These calculated values have been blurred a little, so none is exact.

Going by approximate DFT-HSE06, the binding energy Eb for EF at the CBM (isolated defects minus complex) for a missing Al atom neighboring Ca replacing Al (v_Al–Ca_Al) in alpha-aluminum oxide (R-3c) (remark: Ca_Al–v_Al(-4) may not be converged; Ca_Al–v_Al can rearrange into a lower defect; v_Al can rearrange into a lower defect) should be -0.68 eV.
Modelling a Si-on-Hf antisite neighboring N replacing O (Si_Hf–N_O) in hafnium orthosilicate (I41/amd) (remark: N_O–Si_Hf(+4) may not be converged) with approximate DFT-r2SCAN, one finds that the binding energy Eb for (N_O-Si_Hf)^•••• from N_O^•••• + Si_Hf^× (isolated defects minus complex) is 3.7 eV.
[approximate DFT-HSE06] The binding energy Eb for (v_Si-F_i)^• from v_Si^× + F_i^• (isolated defects minus complex) for the F interstitial neighboring a missing Si atom (F_i–v_Si) in zinc-blende Si0.5Ge0.5 (F-43m, long-range-ordered alloy) (remark: v_Si–F_i(+1) can rearrange into a lower defect; F_i(+1) can rearrange into a lower defect; F_i can rearrange into a lower defect) is about 1.87 eV.
With approximate DFT-r2SCAN, the binding energy Eb for (C_O-Ge_Zr)^•• from C_O^•• + Ge_Zr^× (isolated defects minus complex) for C on O's site next to Ge on Zr's site in monoclinic ZrO2 (P21/c) is 3.02 eV.
The approximate PBE0 data give the binding energy Eb for (Hf_Al-H_i)′′ from Hf_Al′ + H_i′ (isolated defects minus complex) for the H interstitial neighboring Hf replacing Al (H_i–Hf_Al) in α-aluminum oxide as 1.07 eV.
For the binding energy Eb for EF at midgap (isolated defects minus complex) of the H interstitial neighboring a missing Zn atom (H_i–v_Zn) in zinc telluride (F-43m), approximate DFT-HSE06 yields about 1.79 eV.
The approximate DFT-HSE06 prediction for the binding energy Eb for (Ge_Si-Co_i)^• from Ge_Si^× + Co_i^• (isolated defects minus complex) of Ge on Si's site next to interstitial Co in diamond cubic Si (Fd-3m) is about 0.13 eV.
As for the Li interstitial neighboring C replacing O (Li_i–C_O) in beta-gallium(III) oxide, the binding energy Eb for EF at the CBM (isolated defects minus complex) with approximate DFT-HSE06 comes out at about 1.41 eV.
For Mg on Al's site next to Y on Al's site in alpha-Al2O3 (R-3c), the binding energy Eb for (Mg_Al-Y_Al)^• from Mg_Al^× + Y_Al^• (isolated defects minus complex) expected from approximate DFT-r2SCAN is 0.03 eV.
In approximate PBE0, the binding energy Eb for (C_N-P_Si)′′′′ from C_N′ + P_Si′′′ (isolated defects minus complex) associated with C on N's site next to P on Si's site in beta-Si3N4 (P63/m) (remark: some electrons of C_N–P_Si(-4) may be the host's own; C_N–P_Si(-4) may not be converged; some electrons of P_Si(-3) may be the host's own) is -1.42 eV.
The approximate DFT-r2SCAN result for the binding energy Eb for (Si_Ga-H_i)^•• from Si_Ga^• + H_i^• (isolated defects minus complex) of the H interstitial neighboring Si replacing Ga (H_i–Si_Ga) in beta-gallium(III) oxide (C2/m) is about -0.27 eV.
With the approximate DFT-HSE06 functional, the binding energy Eb for (N_C-N_C)^• from N_C^• + N_C^• + e⁻ (isolated defects minus complex) for N replacing C neighboring N replacing C (N_C–N_C) in 4H-silicon carbide (remark: N_C–N_C(+1) may not be converged) works out to about 0.2 eV.
As for a Si-on-Hf antisite neighboring N replacing O (Si_Hf–N_O) in hafnium orthosilicate (I41/amd), the binding energy Eb for (N_O-Si_Hf)^• from N_O^• + Si_Hf^× (isolated defects minus complex) with approximate PBE0 comes out at 2.2 eV.
Result for W on Hf's site next to interstitial H in HfZrO4 (Pc, an ordered alloy), approximate PBE0 level, binding energy Eb for (W_Hf-H_i)^• from W_Hf^× + H_i^• (isolated defects minus complex): 0.08 eV.
